Estimates, from a fitted model

Columns: ML-estimated atomic volume Ω [Å³]; ML-estimated thermal conductivity λ [W/(m K)]; ML-estimated melting point [kelvin]; ML-estimated Debye temperature θ_D [K]
Ti$_4$Ru$_2$S | 14.92 4.37 1871 383
SiVPt4 | 14.57 11.9 1642 297
CeGe₂H₁₃SO₁₁ | 9.84 1.47 675 386
Cu$_{1.97}$Ca$_{0.03}$Ag$_2$O$_3$ | 13.24 2.26 1221 227
CrSeH$_6$Sr$_4$N$_2$F$_5$ | 13.27 1.38 1062 315
HfSe3CO10 | 14.43 1.57 899 270
Sr$_3$Bi$_2$MgO$_9$ | 13.74 2.49 1738 385
NiIr$_3$ | 13.44 72 2077 383
Rb$_2$Ga$_3$AgSe$_6$ | 28.5 0.62 1055 181
Sr$_{0.4}$Zn$_{0.6}$Ca$_2$WN$_4$ | 15.14 2.65 1749 386
As$_2$Li$_4$O$_7$ [P2$_1$/c, monoclinic] | 11.43 3.33 1082 470
RbZn4Bi3O9 | 16.25 1.40 1203 254
V$_{0.75}$As$_{0.25}$O$_2$ | 11.32 2.47 1437 496
CeAg₆S₂NO₅F₆ | 14.95 0.53 752 184
Ga2SrSe4 | 26.8 1.43 1290 223
ErFeBr6 | 30.5 1.04 745 142
Ce3Sn2B2N3 [I4/mmm] | 16.97 6.4 1871 322
CeVRbO$_4$ | 15.66 1.71 1730 342
In2Re2O7 | 11.66 5.5 1763 461
C$_5$H$_6$O$_7$Y$_{0.95}$Fe$_{0.05}$ | 10.34 2.38 600 346
Ca$_7$Ru$_4$Br$_2$O$_{15}$ | 13.77 2.77 1727 388
YFeSiO$_5$ | 11.49 5.3 1739 584
NaNdAl$_4$O$_8$ | 12.17 2.68 1889 553
HSe$_3$Si | 23.7 1.98 553 165
CuB₃H₁₁O | 9.07 2.24 376 311
Fe$_4$Hg$_{11}$As$_4$Br$_{16}$ | 29.0 0.56 594 127
CsCuB$_2$Se$_4$ | 24.7 1.38 1006 195
BiO0.04S0.96I | 29.9 0.69 805 135
TbTa2Ge | 20.0 9.8 2132 244
Tl12F8Br2CdN4Se2 | 22.9 0.453 679 132
SrH$_{20}$S$_2$N$_2$O$_{14}$ | 9.25 0.90 529 349
Cs$_3$La$_2$Cl$_9$ | 33.5 0.74 1030 171